At the ML-DFT-r2SCAN level, amorphous SiO₂/HfO₂ with a mixed-oxide dipole layer (75% Sc, 25% Nb) (remark: a learned potential made the glass; this method failed a lab check; the HfO2 is largely crystalline) shows a ΔV_th of -0.10 V.
According to ML-DFT-r2SCAN, amorphous SiO2/HfO2 with an oxide layer of 75% La and 25% Sr (remark: a learned potential made the glass; this method failed a lab check; the HfO2 is largely crystalline) has a ΔV_th of -0.82 V.
According to ML-DFT-r2SCAN, amorphous SiO₂/HfO₂ with a mixed-oxide dipole layer (50% Lu, 50% Nb) (remark: a learned potential made the glass; this method failed a lab check; the HfO2 is largely crystalline) has a ΔV_th of -0.07 V.
At the ML-DFT-r2SCAN level, amorphous SiO2/HfO2 with an oxide layer of 50% Ce and 50% Ga (remark: a learned potential made the glass; this method failed a lab check; the HfO2 is largely crystalline) shows a ΔV_th of -0.28 V.